Machine-learning estimates, not calculations

Q: What does ML-predicted HSE06 give for the (Ge_Si–Na_Si) defect complex in β-silicon nitride in P6_3/m (remark: shallow levels aren't counted)?
A: The (3-/5-) CTL below the CBM is 0.09 eV.

Q: What does estimated HSE06 give for the (Vac_C–Cr_i) defect complex in cubic carbon (C) in Fd-3m (remark: shallow levels aren't counted)?
A: The (1+/0) CTL below the CBM is 3.63 eV.

Task: estimate the ML-predicted HSE06 result for the (Cd_Ge–Y_Ge) defect complex in rutile germania in P4_2/mnm (remark: shallow levels aren't counted).
Answer: (1-/2-) CTL below the CBM 2.3 eV

Q: What does ML-estimated HSE06 give for N on O's site next to Y on Si's site in α-quartz SiO2 in P3221 (remark: shallow levels aren't counted)?
A: The (1+/0) CTL below the CBM is 5.79 eV.

Task: estimate the ML-HSE06 result for the (P_N–O_i) defect complex in aluminum nitride (AlN) (remark: shallow levels aren't counted).
Answer: (1+/0) CTL below the CBM 4 eV

Q: What does estimated HSE06 give for the (Nb_Si–Sn_Hf) defect complex in hafnon (hafnium silicate) (remark: shallow levels aren't counted)?
A: The (0/1-) CTL below the CBM is 2.48 eV.

Q: What does surrogate HSE06 give for the (S_O–Ni_i) defect complex in m-hafnia (remark: shallow levels aren't counted)?
A: The (6+/4+) CTL below the CBM is 4.67 eV.

Task: estimate the surrogate HSE06 result for Ge on Al's site next to In on Al's site in alpha-Al2O3 in R-3c (remark: shallow levels aren't counted).
Answer: (1+/1-) CTL below the CBM 2.56 eV

Q: What does ML-estimated HSE06 give for the (Bi_Ge–Co_i) defect complex in germanium (Ge) (remark: shallow levels aren't counted)?
A: The (2+/0) CTL below the CBM is 0.12 eV.

Task: estimate the ML-predicted HSE06 result for the (Co_i–Co_i) defect complex in silicon (Si) (remark: shallow levels aren't counted).
Answer: (1+/0) CTL below the CBM 0.37 eV

Task: estimate the estimated HSE06 result for I on As's site next to Si on Al's site in zinc-blende AlAs in F-43m (remark: shallow levels aren't counted).
Answer: (0/1-) CTL below the CBM 0.08 eV

Task: estimate the estimated HSE06 result for Ga on Ti's site next to Lu on Ti's site in rutile TiO2 in P42/mnm (remark: shallow levels aren't counted).
Answer: (1+/0) CTL below the CBM 3.11 eV

Q: What does estimated HSE06 give for the (Cr_i–O_i) defect complex in 4H-silicon carbide (remark: shallow levels aren't counted)?
A: The (1+/0) CTL below the CBM is 1.14 eV.